{"compound": "IrRu3YKAs4", "space_group": "Pmm2, No. 25", "method": "ML-r²SCAN", "shear modulus [GPa]": 39}